Surrogate-model predictions

Crystal  Theory  Remark  Result
I-42d SiO2(100) on Pnnm FeSe2(010)  surrogate r2SCAN+rVV10  -  work per unit area to separate the interface into two free surfaces 1.6 J/m²
cubic Ir(110)/cubic Ta(100) interface  surrogate r2SCAN+rVV10  -  work per unit area to separate the interface into two free surfaces 6.5 J/m²
P63/mmc K3Bi(0001) on R-3m Bi2Te2S(0001)  surrogate r2SCAN+rVV10  -  work per unit area to separate the interface into two free surfaces 0.42 J/m²
Pt(001) on YAlO3(100) (orthorhombic perovskite structure)  surrogate r2SCAN+rVV10  this method failed a lab check: a work of adhesion's change between two substrates  reversible work per unit area to separate the interface into two free surfaces 1.58 J/m²
cubic NiSi2(110)/cubic NaI(110) interface  surrogate r2SCAN+rVV10  this method failed a lab check: work of separation  work per unit area to separate the interface into two free surfaces 0.33 J/m²
cubic TaIr3(100)/tetragonal TaO2(100) interface  surrogate r2SCAN+rVV10  -  work per unit area to separate the interface into two free surfaces 3.2 J/m²
cubic Cs(100)/cubic Ta(100) interface  surrogate r2SCAN+rVV10  -  work per unit area to separate the interface into two free surfaces 0.72 J/m²
P-3m1 HfTe2(0001) on P63/mmc C(0001)  surrogate r2SCAN+rVV10  -  work per unit area to separate the interface into two free surfaces 0.37 J/m²
orthorhombic Cu3Sn(021)/orthorhombic IrSi(010) interface  surrogate r2SCAN+rVV10  -  work per unit area to separate the interface into two free surfaces 2.66 J/m²
cubic YIr2(111)/hexagonal Ti(10-11) interface  surrogate r2SCAN+rVV10  -  work per unit area to separate the interface into two free surfaces 4.49 J/m²
orthorhombic Co2Si(101)/hexagonal Co(0001) interface  surrogate r2SCAN+rVV10  -  work per unit area to separate the interface into two free surfaces 4.51 J/m²
cubic CoGa(110)/cubic MgAu(111) interface  surrogate r2SCAN+rVV10  -  work per unit area to separate the interface into two free surfaces 2.24 J/m²
orthorhombic Ti9Se2(010)/cubic KI(100) interface  surrogate r2SCAN+rVV10  this method failed a lab check: work of separation  work per unit area to separate the interface into two free surfaces 0.53 J/m²
orthorhombic MoO3(100)/cubic LaP(100) interface  surrogate r2SCAN+rVV10  -  work per unit area to separate the interface into two free surfaces 0.88 J/m²
Im-3m Fe(110) on R-3m KPrTe2(10-14)  surrogate r2SCAN+rVV10  this method failed a lab check: work of separation  work per unit area to separate the interface into two free surfaces 1.48 J/m²
hexagonal WN(0001)/cubic Pt(100) interface  surrogate r2SCAN+rVV10  -  work per unit area to separate the interface into two free surfaces 6.33 J/m²
tetragonal FeGa3(111)/rhombohedral RbLaS2(0001) interface  surrogate r2SCAN+rVV10  -  work per unit area to separate the interface into two free surfaces 0.35 J/m²
Pm-3m PdCu3(100) on P6/mmm YCu5(0001)  surrogate r2SCAN+rVV10  -  work per unit area to separate the interface into two free surfaces 3.71 J/m²
Fm-3m TiN(100) on R-3c CaCO3(10-14)  surrogate r2SCAN+rVV10  this method failed a lab check: work of separation  work per unit area to separate the interface into two free surfaces 0.85 J/m²
tetragonal Pt2Si(100)/orthorhombic BaNb2O6(001) interface  surrogate r2SCAN+rVV10  this method failed a lab check: work of separation  work per unit area to separate the interface into two free surfaces 1.05 J/m²
orthorhombic Hf3AlN(001)/rhombohedral PdCoO2(01-12) interface  surrogate r2SCAN+rVV10  -  work per unit area to separate the interface into two free surfaces 3.73 J/m²
cubic YPd3(100)/cubic ZrN(100) interface  surrogate r2SCAN+rVV10  -  work per unit area to separate the interface into two free surfaces 2.81 J/m²
cubic SrHg(100)/cubic GaP(110) interface  surrogate r2SCAN+rVV10  this method failed a lab check: work of separation  work per unit area to separate the interface into two free surfaces 1.43 J/m²
hexagonal WN(10-10)/tetragonal Cu2HgSiTe4(110) interface  surrogate r2SCAN+rVV10  this method failed a lab check: work of separation  work per unit area to separate the interface into two free surfaces 0.73 J/m²
Im-3m V(100) on R-3m Sb2Te2Se(0001)  surrogate r2SCAN+rVV10  this method failed a lab check: work of separation  work per unit area to separate the interface into two free surfaces 2.43 J/m²
cubic LiTl(110)/cubic Pt(111) interface  surrogate r2SCAN+rVV10  -  work per unit area to separate the interface into two free surfaces 3.16 J/m²
cubic LaCd(100)/hexagonal Be(0001) interface  surrogate r2SCAN+rVV10  -  work per unit area to separate the interface into two free surfaces 2.58 J/m²
tetragonal NbGa3(001)/tetragonal Cu2ZnSiTe4(001) interface  surrogate r2SCAN+rVV10  this method failed a lab check: work of separation  work per unit area to separate the interface into two free surfaces 1.33 J/m²
hexagonal ZrNi3(0001)/cubic Li2Te(111) interface  surrogate r2SCAN+rVV10  this method failed a lab check: work of separation  work per unit area to separate the interface into two free surfaces 1.06 J/m²
hexagonal Zr3Al3C5(0001)/cubic NiAl(110) interface  surrogate r2SCAN+rVV10  -  work per unit area to separate the interface into two free surfaces 2.98 J/m²
tetragonal W5Si3(110)/SiO2(100) [P41212] interface  surrogate r2SCAN+rVV10  this method failed a lab check: work of separation  work per unit area to separate the interface into two free surfaces 2.48 J/m²
cubic PaN(111)/rhombohedral InSe(0001) interface  surrogate r2SCAN+rVV10  this method failed a lab check: work of separation  work per unit area to separate the interface into two free surfaces 2.11 J/m²